Read every value below as a machine-learned estimate of what the stated method would give, not as a calculation or measurement. Some random noise has been added.

The entry for the Fe(110)/PdCoO2(01-12) (delafossite structure) boundary decorated with an amount of Mg equivalent to 0.53 ML (remark: not checked against measurements) records the ML-estimated r2SCAN interfacial work of separation (both surfaces relaxed, impurity retained by the one that binds it more strongly) as 2.2 J/m2.
Result for Li2CO3(001) (zabuyelite structure) covered first with 0.62 ML of O and then with Rh(111) (remark: this method failed a lab check: a work of adhesion's change between two substrates), ML-estimated r2SCAN+rVV10 level, interfacial work of separation (both surfaces relaxed, impurity retained by the one that binds it more strongly): 0.4 J/m2.
The entry for the Ti_i defect at the junction of Ag and Si(110) (remark: an idealized interface) records the ML-estimated r2SCAN interface segregation energy (lowest-energy interface site minus semiconductor bulk site) as -1.8 eV.
Evaluating the bulk-to-interface transfer energy (dopant energy at the best interface site minus that in the semiconductor) for N on a host lattice site located at the Si(110)/HfMo2 (relaxed from COD 1522747) boundary (remark: an idealized interface) with ML-estimated r2SCAN gives about -3.2 eV.
